formula  space group  system  method  remark  transition level ε(+/0) measured from the VBM [eV]
GaS  P-6m2, #187  O-for-S substitution  ML-HSE06  further charges may be stable  0.01
Cu3MgO4  Cm, #8  Cu self-interstitial  ML-r²SCAN with HSE06 band edges  further charges may be stable  2.19
MoNbAlO7  P2/c, #13  Nb on the Mo site  ML-r²SCAN with HSE06 band edges  further charges may be stable  0.78
VMg3O4  Cmm2, #35  Sb-for-vanadium substitution  ML-HSE06  further charges may be stable  2.27
GaIn3Sb4  I-42m, #121  In self-interstitial  ML-r²SCAN+rVV10 with HSE06 band edges  further charges may be stable  0.41
BeSiAs2  I-42d, #122  Pd-for-Be substitution  ML-r²SCAN with HSE06 band edges  further charges may be stable  0.26
K2PbCeS4  P2/m  S vacancy  ML-DD-RSH-CAM  further charges may be stable  1.70
SrAl2O4  P21/c  interstitial O  ML-r²SCAN with HSE06 band edges  further charges may be stable  0.95
Al2CaBa2P4  C2/m, #12  O-for-P substitution  ML-r²SCAN+rVV10 with HSE06 band edges  further charges may be stable  1.01
Pb2SBrCl  Cmcm  Al on Br's site  ML-HSE06  further charges may be stable  1.56
Ga2ScN3  Cmc21, #36  N self-interstitial  ML-HSE06  further charges may be stable  1.43
Ga4O5  Pnma, #62  S-for-O substitution  ML-HSE06  further charges may be stable  0.76
AlGaF6  R-3, #148  vanadium-for-Al substitution  ML-HSE06  further charges may be stable  3.63
VInO4  P-1, #2  Mo-for-vanadium substitution  ML-HSE06  further charges may be stable  3.51
Sr2ZnO2Se  R3m  F on O's site  ML-HSE06  further charges may be stable  3.23
TiHfO4  P2/c, #13  Al-for-Ti substitution  ML-DD-RSH-CAM  further charges may be stable  1.28
AlInK2O4  P-3m1, #164  Ba-for-K substitution  ML-r²SCAN with HSE06 band edges  further charges may be stable  4.21
NaGaSb4  Pnma  Sb on Ga's site  ML-HSE06  further charges may be stable  0.37
CdP2  P43212, #96  O-for-P substitution  ML-HSE06  further charges may be stable  1.15
Al2CS  P-4m2, #115  F-for-S substitution  ML-HSE06  further charges may be stable  1.08
M-TaErO4  -  O self-interstitial  ML-HSE06  further charges may be stable; 4f levels left out  0.81
Nb2Ca4O9  P21/c, #14  La-for-Ca substitution  ML-HSE06  further charges may be stable  4.47
Cs3Bi2Br9  P-3m1  Zr on Bi's site  ML-HSE06  further charges may be stable  2.39
AgNbO4  P21/m  interstitial O  ML-HSE06  further charges may be stable  1.12